Surrogate-model predictions

Compound  Functional  Remark  Work of separation W_sep [J m-2]
YGe3 (010) [Cmcm]/Pt2Si3 (0001) [P63/mmc] junction  surrogate r²SCAN+rVV10  -  2.68
Co (0001) [P63/mmc]/VTc (100) [Pm-3m] junction  surrogate r²SCAN+rVV10  -  4.97
Y (0001)–Ti-terminated Ti2AlC (0001) interface  surrogate r²SCAN+rVV10  this method has passed no lab check, and failed one on pairs that react  3.05
Sm (0001) [P63/mmc]/Ta2AlC (0001) [P63/mmc] junction  surrogate r²SCAN+rVV10  -  3.56
Ir (100) [Fm-3m]/KSmS2 (0001) [R-3m] junction  surrogate r²SCAN+rVV10  this method failed a lab check: work of separation  0.5
CuAu(101) on LaInO3(100) (orthorhombic perovskite structure)  surrogate r²SCAN+rVV10  this method failed a lab check: a work of adhesion's change between two substrates  1.17
MgBe2N2 (0001) [P-3m1]/C (110) [Fd-3m] junction  surrogate r²SCAN+rVV10  -  1.21
Fm-3m Ir(111) on Pnma NiGe(001)  surrogate r²SCAN+rVV10  -  3.43
LaSe (100) [Fm-3m]/Ca4Al6O13 (100) [I-43m] junction  surrogate r²SCAN+rVV10  this method failed a lab check: work of separation  1.19
Au (111) [Fm-3m]/Zr2InN (0001) [P63/mmc] junction  surrogate r²SCAN+rVV10  -  3.77
MgSiAs2 (100) [I-42d]/4H SiC (10-10) junction  surrogate r²SCAN+rVV10  -  2.37
Pm-3m CoGa(111) on P-1 Bi4O7(010)  surrogate r²SCAN+rVV10  this method failed a lab check: work of separation  1.71
AuZn (100) [Pm-3m]/Bi2Ir2O7 (100) [Fd-3m] junction  surrogate r²SCAN+rVV10  -  2.27
Pm-3m CuAu3(111) on Pm-3m ScAl3(100)  surrogate r²SCAN+rVV10  -  2.95
TbAs (100) [Fm-3m]/Cu3VSe4 (100) [P-43m] junction  surrogate r²SCAN+rVV10  this method failed a lab check: work of separation  1.04
Mg (10-11) [P63/mmc]/HfN (100) [Fm-3m] junction  surrogate r²SCAN+rVV10  -  1.31